Estimated by a model fitted to DFT

Formula  Functional  Remark  Ideal work of separation [J m-2]
cubic InAs(100) grown on cubic GeTe(110)  ML-r²SCAN+rVV10  -  0.56
hexagonal TaB<sub>2</sub>(10-11) grown on hexagonal Tb(10-11)  ML-r²SCAN+rVV10  -  3.17
cubic Ba<sub>3</sub>SnO(100) grown on hexagonal Ti(0001)  ML-r²SCAN+rVV10  -  1.96
bcc V(100) grown on cubic SrS(100)  ML-r²SCAN+rVV10  this method failed a lab check: work of separation  1.07
orthorhombic NiGe(001) grown on fcc Pt(111)  ML-r²SCAN+rVV10  -  3.55
tetragonal Bi<sub>2</sub>O<sub>2</sub>Se(103) grown on trigonal Ag<sub>2</sub>BaS<sub>2</sub>(0001)  ML-r²SCAN+rVV10  -  0.76
fcc Pd(111) grown on hexagonal CdS(0001)A  ML-r²SCAN+rVV10  this method failed a lab check: work of separation  1.83
Be(0001)/rutile-structured SnO<sub>2</sub>(101)  ML-r²SCAN+rVV10  this method failed a lab check: a work of adhesion's change between two substrates  2.84
B2 TiRe(100) grown on rhombohedral Ti<sub>8</sub>C<sub>5</sub>(0001)  ML-r²SCAN+rVV10  -  5.75
tetragonal BaNb<sub>7</sub>O<sub>9</sub>(001) grown on fcc Co(111)  ML-r²SCAN+rVV10  -  1.65
B2 YAg(110) grown on bcc V(100)  ML-r²SCAN+rVV10  -  2.81
Pm-3m YbHg(110) on Fd-3m La2Zr2O7(110)  ML-r²SCAN+rVV10  this method failed a lab check: work of separation  1.16
hexagonal Dy(10-10) grown on TiO<sub>2</sub>(101) [P4<sub>2</sub>/mnm]  ML-r²SCAN+rVV10  this method failed a lab check: work of separation  2.96
Ba(110)/Sn-terminated orthorhombic perovskite-structured SrSnO<sub>3</sub>(010)  ML-r²SCAN+rVV10  this method failed a lab check: a work of adhesion's change between two substrates  2.82
P3121 Te(10-10) on R-3 Ba2BiSbO6(10-14)  ML-r²SCAN+rVV10  -  0.34
tetragonal CoGa<sub>3</sub>(001) grown on cubic ScNiSb(100)  ML-r²SCAN+rVV10  this method failed a lab check: work of separation  2.56
hexagonal LiPd(10-11) grown on rhombohedral PdCoO<sub>2</sub>(0001)  ML-r²SCAN+rVV10  -  3.63
P42/mnm TaO2(101) on Fm-3m Pd(100)  ML-r²SCAN+rVV10  -  2.98
orthorhombic BaZnOS(110) grown on tetragonal CdSnAs<sub>2</sub>(101)  ML-r²SCAN+rVV10  -  0.92
δ-Ni<sub>2</sub>Si(001) grown on bcc Li(100)  ML-r²SCAN+rVV10  -  2.61
R-3m Al4C3(0001) on P63/mmc SrCuAs(10-10)  ML-r²SCAN+rVV10  -  0.92
Y(0001)/rock salt-structured ZrC(110)  ML-r²SCAN+rVV10  this method has passed no lab check, and failed one on pairs that react  3.88
Fm-3m TiC(100) on P-1 In4Sn3O12(01-1)  ML-r²SCAN+rVV10  this method failed a lab check: work of separation  1.61
B2 VTc(111) grown on rock-salt InTe(100)  ML-r²SCAN+rVV10  -  2.54
cubic HfC(100) grown on antifluorite Na<sub>2</sub>O(111)  ML-r²SCAN+rVV10  this method failed a lab check: work of separation  0.6
NiAs-type RhTe(10-11) grown on cubic NaCl(100)  ML-r²SCAN+rVV10  this method failed a lab check: work of separation  0.33
WC-type MoP(10-10) grown on tetragonal Bi<sub>2</sub>O<sub>2</sub>Se(112)  ML-r²SCAN+rVV10  this method failed a lab check: work of separation  0.61
orthorhombic FeAl<sub>3</sub>Si<sub>2</sub>(001) grown on half-Heusler ZrCoBi(110)  ML-r²SCAN+rVV10  this method failed a lab check: work of separation  2.61
hexagonal LiPd(10-11) grown on cubic LaPt<sub>2</sub>(111)  ML-r²SCAN+rVV10  -  2.69
TiAl(101)/B-terminated aluminium diboride-structured NbB<sub>2</sub>(0001)  ML-r²SCAN+rVV10  this method has passed no lab check, and failed one on pairs that react  4.46
Fm-3m Au(100) on P6/mmm TiB2(10-11)  ML-r²SCAN+rVV10  -  2.86
WC-type MoP(0001) grown on tetragonal HfO<sub>2</sub>(101)  ML-r²SCAN+rVV10  this method failed a lab check: work of separation  1.94